* KDyS₄ [No. 125], potassium-site vacancy, under the most favorable growth conditions for the defect: ML-r2SCAN+rVV10 with HSE06 band edges (remark: further charges may be stable) defect formation enthalpy with the Fermi energy at midgap -0.36 eV
* ordered Cd₀.₂₅Zn₀.₇₅Te [No. 215], interstitial hydrogen, under the most favorable growth conditions for the defect: ML-r2SCAN+rVV10 with HSE06 band edges (remark: further charges may be stable) defect formation enthalpy with the Fermi energy at midgap 2.13 eV
* CsNaPbS₂ [No. 3], selenium on the sulfur site, under the most favorable growth conditions for the defect: ML-r2SCAN with HSE06 band edges (remark: further charges may be stable) defect formation enthalpy with the Fermi energy at midgap 0.11 eV
* c-boron nitride, phosphorus on the nitrogen site, under the most favorable growth conditions for the defect: ML-r2SCAN with HSE06 band edges (remark: further charges may be stable) defect formation enthalpy with the Fermi energy at midgap 5.95 eV